# Output of a DFT surrogate for materials that may not exist (not first-principles results)

Calculations on orthorhombic Rb2TeCl2F [Pca21, orthorhombic] with ML-r²SCAN yield a hole mass of 5 m_e.

Calculations on monoclinic CsZnPdF6 [C2, monoclinic] with ML-r2SCAN+U yield a hole mass of 23 m_e.